# ML estimates for possibly hypothetical materials (not calculations)

compound & space group & method & estimated E$_{g}$^dir (with SOC) [eV] \\
\hline
Cd2Bi3I & C2/c & ML-r²SCAN+rVV10 & 0.6 \\
K$_{2}$CaThTe$_{4}$ & P2/m, no. 10 & ML-HSE & 1.8 \\
InSbO$_{3}$ & Pna2$_{1}$, no. 33 & ML-r²SCAN+rVV10 & 3.0 \\
Cd$_{2}$PbSiP$_{4}$ & Cc, no. 9 & ML-r²SCAN & 0.7 \\
CsLiThSe$_{3}$ & Cmcm, no. 63 & ML-r²SCAN+rVV10 & 2.8 \\
KAgHfSeS$_{2}$ & P2$_{1}$/m, no. 11 & ML-r²SCAN & 0.9 \\
Zr$_{2}$SnO$_{6}$ & C2/m, no. 12 & ML-HSE & 4.7 \\
Cs$_{3}$TlW$_{2}$S$_{8}$ & P$\bar{3}$m1, no. 164 & ML-HSE & 2.7 \\